# Properties predicted by machine learning (not simulated directly)

KY3(BO3)4 in R32
functional: ML-r²SCAN
vibrational free energy (200 K): 77 meV/atom

Ag3FeMg2F16 in P2_1/c, #14
functional: ML-r²SCAN
vibrational free energy (200 K): 38 meV/atom